Output of a DFT surrogate for known or invented materials (not simulated directly)

We ran an ML model of the study of adsorption in HSE06 (starting from r²SCAN's structures) on orthorhombic Mn3Si4(011) surface (Pnma, No. 62) and found that its CO adsorption energy (HSE06) is -1.52 eV.
We ran ML-RPBE on orthorhombic Ta2InMoN4(001) surface (Pmmn, No. 59) and found that its DFT-RPBE CO adsorption energy is -0.14 eV.
We ran ML-r²SCAN on the (100) surface of Y3Ga2Cu3As (Fm-3m) and found that its NH3 adsorption energy using the regularized-restored SCAN (r²SCAN) functional is -1.11 eV.
We ran ML-r²SCAN+rVV10 on a-Ge0.44Si0.23Te0.33 (remark: a learned potential made the glass) and found that its energy of formation is 0.12 eV per atom.